Surrogate-model predictions

crystal, theory, remark, result
P213 PdGa(100) on P-3m1 PtTe2(0001), surrogate r2SCAN+rVV10, -, ideal work of separation (W_sep) 1.02 J/m2
Fm-3m PbS(111) on I4/mmm Ba3In2O6(001), surrogate r2SCAN+rVV10, -, ideal work of separation (W_sep) 0.46 J/m2
Na2HgO2(110) grown on La4O4Se3(110), surrogate r2SCAN+rVV10, -, ideal work of separation (W_sep) 0.9 J/m2
P-3m1 Ag2F(10-10) on P63/mmc YCuO2(11-20), surrogate r2SCAN+rVV10, this method failed a lab check: work of separation, ideal work of separation (W_sep) 1.58 J/m2
TiSi(110) grown on BiOI(001), surrogate r2SCAN+rVV10, this method failed a lab check: work of separation, ideal work of separation (W_sep) 0.52 J/m2
interface between Pb(001) and GeO2(0001) (quartz structure), surrogate r2SCAN+rVV10, this method failed a lab check: a work of adhesion's change between two substrates, separation work 0.38 J/m2
NdPt2(111) grown on Lu2Si2O7(110), surrogate r2SCAN+rVV10, this method failed a lab check: work of separation, ideal work of separation (W_sep) 1.57 J/m2
LaCu2(0001) grown on FeAl6(001), surrogate r2SCAN+rVV10, -, ideal work of separation (W_sep) 3.13 J/m2
Fm-3m HoS(100) on Pm-3n Nb3Au(100), surrogate r2SCAN+rVV10, -, ideal work of separation (W_sep) 2.21 J/m2
BaGeF6(11-20) grown on Zr3GeO8(101), surrogate r2SCAN+rVV10, -, ideal work of separation (W_sep) 0.91 J/m2
Im-3m V(110) on I41/amd Sn(110), surrogate r2SCAN+rVV10, -, ideal work of separation (W_sep) 2.85 J/m2
YB2(11-20) grown on bcc W(100), surrogate r2SCAN+rVV10, -, ideal work of separation (W_sep) 4.46 J/m2
RuAl(110) grown on ferroelectric orthorhombic HfO2(100), surrogate r2SCAN+rVV10, this method failed a lab check: work of separation, ideal work of separation (W_sep) 1.69 J/m2
P6/mmm HfB2(0001) on P63/mmc Ti2AlC(0001), surrogate r2SCAN+rVV10, -, ideal work of separation (W_sep) 8.56 J/m2
YbIn(110) grown on LaZn5(0001), surrogate r2SCAN+rVV10, -, ideal work of separation (W_sep) 2.31 J/m2
I4/mmm Hf3Te2(001) on F-43m ZnTe(100), surrogate r2SCAN+rVV10, this method failed a lab check: work of separation, ideal work of separation (W_sep) 0.28 J/m2
Ru(0001) grown on Dy2O2Te(101), surrogate r2SCAN+rVV10, this method failed a lab check: work of separation, ideal work of separation (W_sep) 1.66 J/m2
hexagonal Co(10-10) grown on Ru2B3(10-11), surrogate r2SCAN+rVV10, -, ideal work of separation (W_sep) 4.34 J/m2
Yb(111) grown on CaH2(011), surrogate r2SCAN+rVV10, this method failed a lab check: work of separation, ideal work of separation (W_sep) 1.06 J/m2
CoSn2(101) grown on Mg(10-11), surrogate r2SCAN+rVV10, -, ideal work of separation (W_sep) 1.39 J/m2
Cmcm CrB(111) on Pm-3m PaIr3(100), surrogate r2SCAN+rVV10, -, ideal work of separation (W_sep) 4.79 J/m2
P63/mmc PtSn(10-10) on P6/mmm YGa2(0001), surrogate r2SCAN+rVV10, -, ideal work of separation (W_sep) 2.53 J/m2
Tm2O2S(01-11) grown on TlF3(010), surrogate r2SCAN+rVV10, -, ideal work of separation (W_sep) 1.32 J/m2
I4/mmm Pt2Si(100) on R-3m Ba3As2O8(0001), surrogate r2SCAN+rVV10, this method failed a lab check: work of separation, ideal work of separation (W_sep) 0.45 J/m2
ZrRu(110) grown on RhSi(110), surrogate r2SCAN+rVV10, -, ideal work of separation (W_sep) 4.24 J/m2
PdHg(111) grown on SrSi6N8(100), surrogate r2SCAN+rVV10, this method failed a lab check: work of separation, ideal work of separation (W_sep) 1.59 J/m2
Pm-3m TbZn(100) on P42/mnm RuO2(110), surrogate r2SCAN+rVV10, -, ideal work of separation (W_sep) 5.62 J/m2
Ba2NF(0001) grown on Rb2PtCl6(111), surrogate r2SCAN+rVV10, -, ideal work of separation (W_sep) 0.56 J/m2
P4/mbm Nb3Si2(100) on P21/m Nb2Se3(10-1), surrogate r2SCAN+rVV10, -, ideal work of separation (W_sep) 1.99 J/m2
PbZrO3(001) grown on CaSe(100), surrogate r2SCAN+rVV10, -, ideal work of separation (W_sep) 1.43 J/m2
ZrAl3(001) grown on LaCuO2(01-12), surrogate r2SCAN+rVV10, this method failed a lab check: work of separation, ideal work of separation (W_sep) 1.37 J/m2
Immm K2PtS2(011) on I4/mmm Bi2O2Te(101), surrogate r2SCAN+rVV10, -, ideal work of separation (W_sep) 0.47 J/m2